| Compound | Symmetry | Case | Functional | Migration barrier Em [eV] |
|---|---|---|---|---|
| Ba2Sr5HfNb4O13 | C2/m, #12 | migration of the O vacancy, path: the easiest | ML-r²SCAN on a learned potential's paths | 1.78 |
| Sr3Ga3NbSi2O14 | P321 | Nb migration by the interstitial mechanism, charge: 2, path: the easiest | ML-HSE06 on a learned potential's paths | 1.06 |
| LiAlO2 | Fd-3m | Li migration by the vacancy mechanism, charge: 2, path: the easiest | ML-HSE06 on a learned potential's paths | 0.52 |
| pyrochlore In2Pt2O7 | - | migration of the In vacancy, ion charge: 3, path: the easiest | ML-r²SCAN+U on a learned potential's paths | 2.37 |